According to ML-r2SCAN+rVV10, NaAgSc2O4 (space group P-3m1) has an electron band mass of 1.08 m_0.

According to ML-DFT-r2SCAN, Sn2MnS3F2 (space group Pnma) has an electron band mass of 0.69 m_0.

According to ML-r2SCAN+rVV10, N18H30O24Zn3 (space group C2) has an electron band mass of 9.6 m_0.

According to ML-DFT-r2SCAN, Ca5Sc6O14 (space group Cm) has an electron band mass of 1.35 m_0.

At the ML-r2SCAN+rVV10 level, CsAgPtBr6 (space group P312) shows an electron band mass of 4.7 m_0.

According to ML-r2SCAN+rVV10, CuInGe2P4 (space group P-1) has an electron band mass of 0.224 m_0.

At the ML-DFT-r2SCAN level, PbHf2O6 (space group I2_12_12_1) shows an electron band mass of 0.60 m_0.

At the ML-r2SCAN+rVV10 level, C4H4CuN2O4Tc (space group P2_1/c) shows an electron band mass of 8.8 m_0.

At the ML-r2SCAN+rVV10 level, Re(SeO4)2 (space group C2/c) shows an electron band mass of 7.4 m_0.

At the ML-r2SCAN+rVV10 level, ordered ZnTe0.5Se0.5 (space group Cm) shows an electron band mass of 0.131 m_0.

According to ML-DFT-r2SCAN, SrYbTl2VO7 (space group Pbcm) has an electron band mass of 17.5 m_0.

At the ML-r2SCAN+U level, MnTaVO6 (space group P-31c) shows an electron band mass of 3.3 m_0.